Surrogate-model predictions

- anatase TiO₂, migration of the Ba interstitial, 2+ charge state: estimated r²SCAN migration barrier 1.09 eV
- Si, pair made of an Ag substitutional and a P substitutional (Ag(Si)–P(Si)): estimated HSE06 binding energy (isolated defects minus complex) for neutral pair from neutral constituents 1.51 eV
- β-Si₃N₄, pair made of a Na dopant on a Si site and a Zn dopant on a Si site (Na(Si)–Zn(Si)): surrogate HSE06 binding energy (isolated defects minus complex) for Na(Si)[3−] + Zn(Si)[2−] -> (Na(Si)–Zn(Si))[5−] -2.43 eV
- beta-Ga₂O₃ (C2/m), pair made of an Y dopant on a Ga site and an Y dopant on a Ga site (Y(Ga)–Y(Ga)): ML-HSE06 binding energy (isolated defects minus complex) for neutral pair from neutral constituents -0.02 eV
- InP, pair made of a Li dopant on an In site and a Li dopant on an In site (Li(In)–Li(In)): ML-predicted HSE06 (remark: shallow levels aren't counted) (−/2−) level relative to the valence band maximum 0.62 eV
- ceria (CeO₂), pair made of a Li dopant on a Ce site and an O vacancy (Li(Ce)–V(O)): ML-predicted HSE06 (remark: shallow levels aren't counted) (+/0) level relative to the valence band maximum 1.23 eV
- zinc-blende ZnS, migration of the Sn interstitial, 4+ charge state: ML-estimated r²SCAN migration barrier 1.74 eV
- HfO2 (Pca21), La on Hf's site next to a vacancy of Hf: surrogate HSE06 (remark: shallow levels aren't counted) (−/2−) level relative to the valence band maximum 1.97 eV
- GaN, pair made of an In dopant on a Ga site and a La dopant on a Ga site (In(Ga)–La(Ga)): ML-estimated HSE06 binding energy (isolated defects minus complex) for In(Ga)[0] + La(Ga)[0] -> (In(Ga)–La(Ga))[0] -0.04 eV
- h-BN, pair made of an Al dopant on a B site and a S dopant on a N site (Al(B)–S(N)): ML-estimated HSE06 (remark: shallow levels aren't counted) (+/0) level's depth below the conduction band minimum 1.89 eV
- rutile SnO₂, pair made of a Mn dopant on a Sn site and an O vacancy (Mn(Sn)–V(O)): surrogate HSE06 (remark: shallow levels aren't counted) (3+/2+) level relative to the valence band maximum 0.26 eV
- molybdenite (MoS₂) (P6₃/mmc), pair made of Cu in an interstitial position and H in an interstitial position (Cuᵢ–Hᵢ): ML-predicted HSE06 binding energy (isolated defects minus complex) for Cuᵢ[+] + Hᵢ[+] -> (Cuᵢ–Hᵢ)[2+] -0.27 eV
- ZrHfO₄ (Pc), pair made of a Cd dopant on a Zr site and a Fe dopant on a Hf site (Cd(Zr)–Fe(Hf)), an ordered alloy: ML-HSE06 binding energy (isolated defects minus complex) for Cd(Zr)[2+] + Fe(Hf)[+] -> (Cd(Zr)–Fe(Hf))[3+] 0.11 eV
- hexagonal La₂O₃, pair made of a B dopant on a La site and a native O interstitial (B(La)–Oᵢ): surrogate HSE06 (remark: shallow levels aren't counted) (3+/2+) level relative to the valence band maximum 0.59 eV
- fluorite-type CaF₂, vacancy-mediated Sr diffusion on the Ca sublattice, 2- charge state: estimated HSE06 migration barrier 2.54 eV
- baddeleyite (ZrO₂), pair made of a P dopant on an O site and a Zr vacancy (P(O)–V(Zr)): surrogate HSE06 binding energy (isolated defects minus complex) for P(O)[5+] + V(Zr)[2−] -> (P(O)–V(Zr))[3+] 7.89 eV